Estimates from a network trained on simulations for possibly hypothetical materials (not first-principles results):

a Rh(111) contact to BiOI monolayer was studied in ML-r2SCAN+rVV10, where its work of separation without relaxation equals 0.82 J m⁻².